Estimates, from a fitted model

# ML-estimated band-gap energy [eV]; ML-estimated dielectric constant; ML-estimated bulk modulus B [GPa]; ML-estimated thermal conductivity [W/mK]; ML-estimated melting point [K]
Ag7In5S9Te11: 1.07 20 34.3 0.451 864
Si$_{0.96}$Ge$_{0.04}$: 1.07 12 93 45.5 1538
KBiSeS: 1.12 40 39.0 0.81 1098
SrCo$_{0.8}$Mn$_{0.2}$Se$_{2}$O$_{6}$: 3.19 9 47.9 1.59 1071
Tl$_{2}$SCl$_{6}$ (Fm-3m, no. 225): 2.55 12 20.5 0.62 647
Ba$_{5}$Sm$_{3}$O$_{9}$F: 4.54 26 89 1.01 2116
rubidium potassium terbium telluride Rb$_{0.6}$K$_{0.4}$TbTe$_{2}$: 2.13 11 28.8 1.39 1521
Ca6Nb2Sb2Se3O11: 1.84 29 77 1.22 1527
KGd$_{9}$(Cd$_{2}$S$_{9}$)$_{2}$: 2.56 14 66 1.84 1684
NbCu$_{3}$Se$_{0.98}$S$_{3.02}$ (P-43m, no. 215): 2.40 6.4 44.5 3.14 1362
Rb3InSb2: 0.87 11 15.9 0.80 893
K$_{2.99}$Rb$_{0.01}$Ta$_{2}$S$_{11}$As: 2.21 9 19.3 0.96 956
NaGaH4Se2S2: 3.30 6.5 16.3 1.41 572
TlGaS$_{1.95}$Se$_{0.05}$: 2.73 23 33.4 0.77 1016
La$_{5}$TiAlSe$_{4}$O$_{7}$: 1.31 21 91 1.87 1878
PSr$_{3}$Br$_{3}$: 2.87 9 31.2 1.63 1478
Rb$_{2}$MgSi$_{5}$O$_{12}$: 7.15 6.2 66 1.85 1436
ZnCu2GeTe3.97S0.03: 0.78 14 54 3.01 973
Li3Ho4Sb3As2: 0.49 21 58 2.01 1786
CsNa2Sb0.9In0.1: 0.78 17 17.7 0.63 851
EuRb$_{2}$GeSe$_{4}$: 2.04 9 22.5 0.87 1160
GaNbO3.4S0.6: 3.15 13 119 1.79 1558
Pr$_{0.05}$Nd$_{0.95}$H$_{6}$C$_{3}$O$_{9}$: 4.48 5.9 31.6 1.70 658
Ta2Sn2O9: 4.32 21 204 9.7 1941